Output of a DFT surrogate for known or invented materials.

- monoclinic SnSr3Se4 (P21): ML-r2SCAN+rVV10 zero-point energy (ZPE) 21 meV/atom
- hexagonal Zn2Cu15Ag6Sn5 (P6/mmm): ML-r²SCAN zero-point energy (ZPE) 23 meV/atom
- hexagonal Sr5Bi3 (P63/mcm): ML-r2SCAN+rVV10 zero-point energy (ZPE) 16 meV/atom
- cubic LiMnFeGe (F-43m): ML-r²SCAN zero-point energy (ZPE) 42 meV/atom
- rhombohedral Na4MnBr6 (R-3c): ML-r2SCAN+U+rVV10 zero-point energy (ZPE) 21 meV/atom
- monoclinic SmAgS2 (P21/c): ML-r²SCAN zero-point energy (ZPE) 30 meV/atom
- KCrO3Br (P21/c): ML-r²SCAN zero-point energy (ZPE) 58 meV/atom
- orthorhombic Th2B3 (Cmcm): ML-r²SCAN zero-point energy (ZPE) 62 meV/atom
- tetragonal Ba2Sr4AlSiO9F (I-4): ML-r²SCAN zero-point energy (ZPE) 58 meV/atom
- Pr2SnB4O10 (P21/c): ML-r²SCAN zero-point energy (ZPE) 99 meV/atom
- Rh2InN3 (Cc): ML-r2SCAN+rVV10 zero-point energy (ZPE) 67 meV/atom
- orthorhombic SnCuTe2O7 (Ama2): ML-r²SCAN zero-point energy (ZPE) 65 meV/atom
- monoclinic Sn4CoRe2O12 (C2): ML-r2SCAN+U zero-point energy (ZPE) 61 meV/atom
- tetragonal La3YCr4O16 (P-4m2): ML-r2SCAN+U zero-point energy (ZPE) 68 meV/atom
- northupite (Na3Mg(CO3)2Cl): ML-r²SCAN zero-point energy (ZPE) 87 meV/atom
- cubic ScMg3 (Pm-3m): ML-r²SCAN zero-point energy (ZPE) 35 meV/atom